Within ML-r2SCAN+rVV10 with HSE06 band edges, the HfSiS–single-layer PdS$_{2}$ interface (remark: this method failed a lab check) is found to have a Schottky barrier height for electrons of 0.76 eV.
K$_{2}$LaUTe$_{4}$ in P2/m was studied in ML-r2SCAN+rVV10, where its shear modulus G equals 17.3 GPa.
Li$_{4}$RuO$_{4}$(001) surface in C2/m was studied in ML-r2SCAN, where its DFT-r2SCAN OOH adsorption energy equals 3.55 eV.
Within ML-r2SCAN+rVV10, SrZrCl6 in C2/m is found to have an electron effective mass of 2.29 mₑ.
Within ML-r2SCAN+rVV10, the orthorhombic PbZrO$_{3}$(100)/trigonal La$_{2}$O$_{3}$(0001) interface (remark: this method failed a lab check) is found to have an ideal work of separation of 0.78 J m-2.
Within ML-r2SCAN+rVV10, TlYSnBr$_{6}$ in P$\bar{3}$1c is found to have an electron effective mass of 1.75 mₑ.
Li$_{2}$SrSiS$_{4}$ in I$\bar{4}$2m was studied in ML-r2SCAN+rVV10, where its K$_{0}$ equals 49.1 GPa.
Within ML-r2SCAN, Y$_{2}$PSe in Pbam is found to have a shear modulus G of 54 GPa.
Sc$_{2}$ZrNbN$_{5}$ in P$\bar{1}$ was studied in ML-r2SCAN, where its E$_{f}$ equals -1.75 eV atom⁻¹.
Within ML-GW (G0W0@r2SCAN), YIn$_{11}$N$_{12}$ in Cm is found to have a predicted E$_{g}$ of 0.85 eV.
The (0001) surface of HfW$_{2}$O$_{8}$ (hafnium tungstate) in P$\bar{3}$m1 was studied in an ML model of the study of adsorption in HSE06+D4 (starting from r2SCAN's structures), where its OH adsorption energy (HSE06+D4) equals 2.71 eV.
Within ML-r2SCAN, CsRb$_{2}$AcF$_{6}$ in C2/m (remark: without LO-TO splitting) is found to have a highest phonon wavenumber at q = 0 (without LO–TO splitting) of 394 1/cm.
Within ML-r2SCAN with hybrid band edges, a-Sc$_{2}$Si$_{2}$O$_{7}$/Ga$_{2}$AsSb (remark: a learned potential made the glass; this method failed a lab check) is found to have a conduction band discontinuity (Sc$_{2}$Si$_{2}$O$_{7}$ relative to Ga$_{2}$AsSb) of 3.21 eV.
LaVO4 in I41/amd was studied in ML-r2SCAN, where its static dielectric constant ε$_{0}$ equals 11.9.
Within ML-HSE06, a nitrogen-on-sulfur substitution in Zn$_{2}$SiS$_{2}$ in R3m (remark: further charges may be stable) is found to have a transition level ε(0/−) measured from the VBM of 0.07 eV.
Within ML-r2SCAN, NaNb$_{6}$Ru$_{2}$O$_{17}$F$_{6}$ in P$\bar{1}$ is found to have a shear modulus G of 62 GPa.
Within an ML model of the study of a defect (r2SCAN, against HSE06's band edges), an interstitial hydrogen atom in La$_{3}$YO$_{6}$ in R$\bar{3}$ (remark: further charges may be stable) is found to have an E$_{form}$ (mid-gap Fermi level, growth conditions favoring the defect) of 0.80 eV.
Within an ML model of the study of a defect (r2SCAN, against HSE06's band edges), an interstitial hydrogen atom in Ca$_{2}$GeO$_{4}$ (calcium orthogermanate) in Ima2 (remark: further charges may be stable) is found to have an E$_{form}$ (mid-gap Fermi level, growth conditions favoring the defect) of 0.61 eV.
Within ML-r2SCAN+rVV10 with HSE06 band edges, β-Ta$_{2}$N(10$\bar{1}$0)/trigonal Ag$_{2}$BaS$_{2}$(0001) (remark: this method failed a lab check) is found to have a Schottky barrier height for electrons of -0.05 eV.
The (0001) surface of MgP2 in P63/mmc was studied in ML-r2SCAN+rVV10, where its E$_{surf}$ equals 0.67 J m-2.
Within ML-r2SCAN+rVV10, the NbTe$_{3}$ bilayer (remark: this method failed a lab check) is found to have a W$_{sep}$ of 0.409 J m-2.
A neutral missing sulfur atom in Y$_{5}$S$_{4}$ in I4/m (S-rich regime) was studied in ML-r2SCAN, where its defect formation energy equals 4.83 eV.
Within ML-r2SCAN, N-terminated diamond(100) with a NbPt$_{2}$ overlayer is found to have an interface energy per unit area of 3.64 J m-2.
Within ML-r2SCAN, KMgAsO$_{4}$ in P6$_{3}$ (remark: without LO-TO splitting) is found to have a highest phonon wavenumber at q = 0 (without LO–TO splitting) of 927 1/cm.
Cr$_{2}$Ga$_{2}$BC$_{4}$ in C2 was studied in ML-r2SCAN, where its shear modulus G equals 100 GPa.
Within ML-r2SCAN, a film of crystalline NiC on a-ZrO$_{2}$ (remark: a learned potential made the glass; this method failed a lab check) is found to have an effective work function (EWF) of 4.27 eV.
NaY$_{4}$Te$_{3}$(001) surface in I4/mmm was studied in ML-RPBE, where its ΔE_OH* (RPBE) equals -1.73 eV.
non-crystalline SiO$_{2}$–CaO–K$_{2}$O (66.3 mol% SiO$_{2}$, 26.7 mol% CaO, 7 mol% K$_{2}$O) was studied in ML-r2SCAN (remark: a learned potential made the glass), where its dielectric constant κ (static) equals 6.77.
Within ML-r2SCAN+rVV10 with HSE06 band edges, I-42m Cu2HgGeS4(110) on P-1 Mg2V2O7(001) is found to have a ΔE$_{v}$ (Cu$_{2}$HgGeS$_{4}$ relative to Mg$_{2}$V$_{2}$O$_{7}$) of 2.84 eV.
RbSrPaS$_{4}$ in I4mm was studied in ML-r2SCAN+rVV10, where its electron effective mass equals 6.1 mₑ.
ordered Ag$_{2}$Sn$_{0.25}$Ge$_{0.75}$ in C2/m was studied in ML-r2SCAN, where its K$_{0}$ equals 83 GPa.
Within ML-r2SCAN, a-W$_{30}$Zr$_{30}$Fe$_{25}$Ta$_{15}$ (at.%) (remark: a learned potential made the glass; the modulus is about 15% above a fully relaxed glass's) is found to have a Young's modulus of 114 GPa.